Surrogate-model predictions

With ML-r2SCAN+rVV10, we obtain for Pm-3m LuPd(110) on Pnma ThSe2(001) (remark: this method failed a lab check: work of separation) a separation work of 1.59 J/m^2. Calculations on P6422 TaSi2(10-10) on I4/mcm V5Si3(100) with ML-r2SCAN+rVV10 yield a separation work of 4.41 J/m^2.